compound & symmetry & system & method & result \\
\hline
CeHf7Zn16O32 & C2/m & - & ML-r²SCAN+rVV10 & isotopically pure average lattice thermal conductivity at 300 K (r2SCAN, BTE) 6.5 W/mK \\
Pb6W8Mo3As6Te5Se2S15 & P3 & temperature: 300 & ML-r²SCAN+rVV10 & isotopically pure average lattice thermal conductivity at 300 K (r2SCAN, BTE) 9.5 W/mK \\
Lu6TeSCl14 & P1 & temperature: 300 & ML-r²SCAN+rVV10 & isotopically pure average lattice thermal conductivity at 300 K (r2SCAN, BTE) 0.78 W/mK \\
ordered Mg0.5Zn0.5Se & Pna2_1 & 300 K & ML-r²SCAN+rVV10 & isotope-pure lattice thermal conductivity (LTC) 10.8 W/mK \\
NaGaO2 & R-3m & 300 K & ML-r2SCAN & isotope-pure lattice thermal conductivity (LTC) 12.6 W/mK \\
Ca8BeN6 & P6_3/mcm & 300 K & ML-r2SCAN & isotope-pure lattice thermal conductivity (LTC) 4.1 W/mK \\
TmVO4 & Cmcm & 300 K & ML-r2SCAN & isotope-pure lattice thermal conductivity (LTC) 7.2 W/mK \\
KNaAl2O4 & R-3m & - & ML-r2SCAN & isotopically pure average lattice thermal conductivity at 300 K (r2SCAN, BTE) 17.0 W/mK \\